Values estimated by a neural network for materials that may not exist

Compound  Functional  Remark  Hole barrier from the first layer into the second [eV]
junction between KxAg1−xTaO3 (x = 0.5) and NaTaxNb1−xO3 (x = 0.75), strained to SrTiO3 (001)  an ML model of a dielectric-dependent hybrid with spin–orbit coupling  this method failed a lab check  0.53
BaSn0.5Ti0.5O3/SrZrO3 on Y0.5Bi0.5Ga0.75Lu0.25O3(001)  an ML model of a dielectric-dependent hybrid with spin–orbit coupling  this method failed a lab check  0.09
junction between β-(AlxGa1−x)2O3 (x = 0.25) and β-AlxIn1−xGaO3 (x = 0.5), strained to β-Al0.25In0.5Ga1.25O3 (010)  an ML model of a dielectric-dependent hybrid with spin–orbit coupling  this method failed a lab check  -0.06
junction between SrSnxTi1−xO3 (x = 0.25) and BaZrxTi1−xO3 (x = 0.5), strained to KTa0.5Nb0.5O3 (001)  an ML model of a dielectric-dependent hybrid with spin–orbit coupling  this method failed a lab check  0.08
junction between β-(AlxGa1−x)2O3 (x = 0.375) and β-(AlxGa1−x)2O3 (x = 0.75), strained to β-Ga2O3 (010)  an ML model of a dielectric-dependent hybrid with spin–orbit coupling  this method failed a lab check  0.15
junction between BiAlxSc1−xO3 (x = 0.25) and Y0.5Bi0.5Sc0.75Lu0.25O3, strained to Ba0.5Pb0.5HfO3 (001)  an ML model of a dielectric-dependent hybrid with spin–orbit coupling  this method failed a lab check  -0.08
SrSnO3/Ba0.5Pb0.5TiO3 on LaGa0.25Sc0.75O3(001)  an ML model of a dielectric-dependent hybrid with spin–orbit coupling  this method failed a lab check  -1.53
junction between KTaO3 and PbHfxGe1−xO3 (x = 0.5), strained to SrHfO3 (001)  an ML model of a dielectric-dependent hybrid with spin–orbit coupling  this method failed a lab check  -0.67
junction between NaNbO3 and LaScxLu1−xO3 (x = 0.25), strained to SrTiO3 (001)  an ML model of a dielectric-dependent hybrid with spin–orbit coupling  this method failed a lab check  -0.62
junction between β-AlGaO3 and β-Ga2O3, strained to β-Al0.5Ga1.5O3 (010)  an ML model of a dielectric-dependent hybrid with spin–orbit coupling  this method failed a lab check  0.00
junction between LaAlxLu1−xO3 (x = 0.75) and YScxIn1−xO3 (x = 0.5), strained to SrTiO3 (001)  an ML model of a dielectric-dependent hybrid with spin–orbit coupling  this method failed a lab check  0.24
junction between BiAlxSc1−xO3 (x = 0.75) and LaGaO3, strained to LaAlO3 (001)  an ML model of a dielectric-dependent hybrid with spin–orbit coupling  this method failed a lab check  1.14
junction between β-Al0.75In0.5Ga0.75O3 and β-Al0.25In0.5Ga1.25O3, strained to β-Al0.75In0.25GaO3 (010)  an ML model of a dielectric-dependent hybrid with spin–orbit coupling  this method failed a lab check  -0.10
junction between CaZrxTi1−xO3 (x = 0.75) and LaAlxIn1−xO3 (x = 0.75), strained to Ba0.5Ca0.5ZrO3 (001)  an ML model of a dielectric-dependent hybrid with spin–orbit coupling  this method failed a lab check  -0.21
junction between Ba0.5Sr0.5Sn0.25Ge0.75O3 and PbTiO3, strained to PrScO3 (001)  an ML model of a dielectric-dependent hybrid with spin–orbit coupling  this method failed a lab check  -1.05
junction between β-Al1.5In0.25Ga0.25O3 and β-(AlxGa1−x)2O3 (x = 0.625), strained to β-Ga2O3 (−201)  an ML model of a dielectric-dependent hybrid with spin–orbit coupling  this method failed a lab check  0.10